Machine-learning estimates, not calculations

Crystal  System  Functional  Remark  Result
β-Ga2O3  Mo substituting for Ga directly beside one F atom in an interstitial position  ML-HSE06  shallow levels aren't counted  transition level above valence band (0/-1) 3.62 eV
wurtzite AlN  In on Al's site next to Si on N's site  ML-estimated HSE06  shallow levels aren't counted  +1/0 ionization level above the VBM 2.2 eV
θ-Al2O3  C_Al-K_Al pair  estimated HSE06  shallow levels aren't counted  transition level above valence band (-2/-3) 5.65 eV
ceria (CeO2)  complex of Ca in place of one Ce atom and Cl substituting for O  ML-estimated HSE06  shallow levels aren't counted  E(+3/+1) − E_VBM 0.6 eV